These calculated values have been blurred a little, so none is exact.

Q: What is the approximate HSE site-energy difference ΔE (In$_{0.5}$Al$_{0.5}$P interior − In$_{0.5}$Ga$_{0.5}$P interior) for the In$_{0.5}$Al$_{0.5}$P/In$_{0.5}$Ga$_{0.5}$P(001) heterostructure with an interfacial P atom replaced by As (1.55×10¹⁴ per cm²)? A: 0.1 eV.
The entry for Cu migration by the interstitial mechanism in Si2N2O (Cmc21, orthorhombic, charge 0, unpaired electrons: 1) records the approximate HSE migration energy along [0 0 1] as about 0.37 eV.
For a system consisting of an interstitial Cl atom at the Si$_{0.75}$Ge$_{0.25}$-on-Si(110) interface (1.19×10¹⁴ per cm²) (remark: the alloy is an ordered stand-in), the approximate r²SCAN E$_{seg}$ (from bulk Si) is -0.09 eV.
The entry for Bi in place of Ge or Si at the interface of Si0.5Ge0.5 on Ge(001) (1.55×10¹⁴ per cm²) (remark: the alloy is an ordered stand-in) records the approximate r²SCAN energy at the substitutional site in the third Ge atomic layer relative to the main interface site as about 0.05 eV.
The approximate HSE E$_{seg}$ (from bulk Ge) for Ge on (110) Si with S substitution for either Ge or Si at the interface (1.59×10¹⁴ per cm²) is 0.0 eV.
